Formula, Space group, Method, Remark, Result
cesium hexafluorosilicate, #225, ML-r²SCAN, without LO-TO splitting, highest Γ-point phonon frequency 723 cm^-1
Al4ScC21N6, #160, ML-r²SCAN, without LO-TO splitting, highest Γ-point phonon frequency 1610 cm^-1
Yb(OH)2Cl, Pnma, ML-r²SCAN, -, high-frequency relative permittivity 3.68
KBr(100) [Fm-3m]/LaSeF(10-10) [P63/mmc] stack, -, ML-r2SCAN+rVV10 with HSE06 band edges, -, valence band step from LaSeF to KBr -1.60 eV